## BaPSe₃ (2L)
ML-r2SCAN+rVV10 results
remark: this method failed a lab check
work of separation W_sep: 0.252 J/m^2

## La₆Ga₃Pd₁₀Pt (space group P3m1)
ML-r2SCAN results
bulk modulus B: 95 GPa